The Ag–Zn antisite pair in intermetallic CaZn2Ag2 (I4/mmm) (charge: 0) was studied in ML-r2SCAN meta-GGA, where its energy to exchange two nearby atoms equals 0.0 eV.

Within ML-r2SCAN meta-GGA, the Nd–As antisite pair in scheelite-type NdAsO4 (charge: 0) is found to have an energy to exchange two nearby atoms of 6.0 eV.

Within ML-r2SCAN meta-GGA, the Mn–Pd antisite pair in intermetallic Mn2Pd (Pnma) (charge: 0) is found to have an energy to exchange two nearby atoms of 0.7 eV.

Within ML-r2SCAN meta-GGA, the Pd–La antisite pair in intermetallic La8Zn3CuPd4 (Fmmm) (charge: 0) is found to have an energy to exchange two nearby atoms of 2.0 eV.

Re and Ho on each other's sites in HoRe2 (P63/mmc) (charge: 0) was studied in ML-r2SCAN meta-GGA, where its energy to exchange two nearby atoms equals 4.2 eV.

The Ta–Mo antisite pair in La2HfTaV2Mo3 (F-43m) (charge: 0) was studied in ML-r2SCAN meta-GGA, where its energy to exchange two nearby atoms equals -0.2 eV.

The Ge–Zn antisite pair in CaZnGe (calcium zinc germanide) (P63mc) (charge: 0) was studied in ML-r2SCAN meta-GGA, where its energy to exchange two nearby atoms equals 1.1 eV.

Within ML-r2SCAN meta-GGA, the Cu–Sc antisite pair in intermetallic Pm5ScUCu8 (P63/mmc) (charge: 0) is found to have an energy to exchange two nearby atoms of 1.0 eV.